compound & symmetry & case & functional & result \\
\hline
Mo₇NbK₂S₁₆ & P1 & - & ML-DFT (r2SCAN) & Tr(κL)/3 of the isotopically pure material at 300 K (BTE, r2SCAN functional) 2.37 W/(m·K) \\
VAgCeO₅ & C2/c & temp. 300 K & ML-DFT (r2SCAN) & monoisotopic lattice thermal conductivity 1.43 W/(m·K) \\
Ga₂GeBi₂TeSe₃ & I-42d & temperature: 300 & ML-DFT (r2SCAN) & Tr(κL)/3 of the isotopically pure material at 300 K (BTE, r2SCAN functional) 1.75 W/(m·K) \\
Al₂Ti₂SnGeZrO₁₃ & P3 & temperature: 300 & ML-DFT (r2SCAN) & Tr(κL)/3 of the isotopically pure material at 300 K (BTE, r2SCAN functional) 8.2 W/(m·K) \\
AlInSrSe₄ & P4/nbm & temp. 300 K & ML-r2SCAN+rVV10 & monoisotopic lattice thermal conductivity 2.33 W/(m·K) \\
SnBaTe2 & Cc & - & ML-DFT (r2SCAN) & Tr(κL)/3 of the isotopically pure material at 300 K (BTE, r2SCAN functional) 0.56 W/(m·K) \\
ErYTe₃Se & P-1 & temperature: 300 & ML-DFT (r2SCAN) & Tr(κL)/3 of the isotopically pure material at 300 K (BTE, r2SCAN functional) 0.95 W/(m·K) \\
Sr3SbN & P63/mmc & at 300 K & ML-DFT (r2SCAN) & monoisotopic lattice thermal conductivity 2.55 W/(m·K) \\
CsHgS & Cmmm & - & ML-r2SCAN+rVV10 & Tr(κL)/3 of the isotopically pure material at 300 K (BTE, r2SCAN functional) 0.67 W/(m·K) \\
A-site-ordered perovskite Sn₄Cu₃SrO₁₂ & - & temp. 300 K & ML-DFT (r2SCAN) & monoisotopic lattice thermal conductivity 14.7 W/(m·K) \\
Al₂ZnSe₄ & Pca2₁ & temp. 300 K & ML-r2SCAN+rVV10 & monoisotopic lattice thermal conductivity 6.9 W/(m·K) \\
AlCs₁₀BS₈ & P-42m & temperature: 300 & ML-r2SCAN+rVV10 & Tr(κL)/3 of the isotopically pure material at 300 K (BTE, r2SCAN functional) 0.40 W/(m·K) \\
Ca₃P₂ & Ia-3 & temp. 300 K & ML-DFT (r2SCAN) & monoisotopic lattice thermal conductivity 4.9 W/(m·K) \\
BaSO₃ & P2₁/m & temp. 300 K & ML-DFT (r2SCAN) & monoisotopic lattice thermal conductivity 1.87 W/(m·K) \\
MgGe2S2 & P-3m1 & temperature: 300 & ML-r2SCAN+rVV10 & Tr(κL)/3 of the isotopically pure material at 300 K (BTE, r2SCAN functional) 8.3 W/(m·K) \\
ZnLiRbS₂ & I-4m2 & - & ML-r2SCAN+rVV10 & Tr(κL)/3 of the isotopically pure material at 300 K (BTE, r2SCAN functional) 2.73 W/(m·K) \\
ZnBaSe₂ & Pmc2₁ & temp. 300 K & ML-r2SCAN+rVV10 & monoisotopic lattice thermal conductivity 1.48 W/(m·K) \\
Ga₂Mg₂Te₅ & P-3m1 & temp. 300 K & ML-r2SCAN+rVV10 & monoisotopic lattice thermal conductivity 2.75 W/(m·K) \\
BaAgAuGeS4 & C2 & - & ML-r2SCAN+rVV10 & Tr(κL)/3 of the isotopically pure material at 300 K (BTE, r2SCAN functional) 1.01 W/(m·K) \\
MoHf₃O₉ & P-1 & temp. 300 K & ML-DFT (r2SCAN) & monoisotopic lattice thermal conductivity 4.0 W/(m·K) \\
KSi2As3 & C2/c & - & ML-r2SCAN+rVV10 & Tr(κL)/3 of the isotopically pure material at 300 K (BTE, r2SCAN functional) 1.70 W/(m·K) \\
Sr6ThO8 & Fm-3m & - & ML-DFT (r2SCAN) & Tr(κL)/3 of the isotopically pure material at 300 K (BTE, r2SCAN functional) 3.8 W/(m·K) \\
WNa₃O₄ & I-42m & - & ML-DFT (r2SCAN) & Tr(κL)/3 of the isotopically pure material at 300 K (BTE, r2SCAN functional) 3.6 W/(m·K) \\
Cu₆ZrHf₂O₁₂ & P4/mmm & temp. 300 K & ML-DFT (r2SCAN) & monoisotopic lattice thermal conductivity 5.9 W/(m·K) \\
AlFeMgO₄ & P2₁ & temp. 300 K & ML-r2SCAN+U & monoisotopic lattice thermal conductivity 15.6 W/(m·K) \\
Al₂TeO₄ & I4/m & - & ML-r2SCAN+rVV10 & Tr(κL)/3 of the isotopically pure material at 300 K (BTE, r2SCAN functional) 16.1 W/(m·K) \\
Ag₂H₃F & Pnma & temp. 300 K & ML-r2SCAN+rVV10 & monoisotopic lattice thermal conductivity 1.19 W/(m·K) \\
AlSi₂AsP₂Rh₂ & P2₁ & temp. 300 K & ML-DFT (r2SCAN) & monoisotopic lattice thermal conductivity 23.6 W/(m·K) \\
CdB3As3Se & R3m & temperature: 300 & ML-DFT (r2SCAN) & Tr(κL)/3 of the isotopically pure material at 300 K (BTE, r2SCAN functional) 15.1 W/(m·K) \\
CsUO₅B & P2₁/c & temp. 300 K & ML-DFT (r2SCAN) & monoisotopic lattice thermal conductivity 1.15 W/(m·K) \\
Zr₈Y₂O₁₉ & P-4m2 & temp. 300 K & ML-DFT (r2SCAN) & monoisotopic lattice thermal conductivity 3.08 W/(m·K) \\
Li₃Na₃Rb₂KAs₃ & P2₁/m & temperature: 300 & ML-r2SCAN+rVV10 & Tr(κL)/3 of the isotopically pure material at 300 K (BTE, r2SCAN functional) 0.91 W/(m·K) \\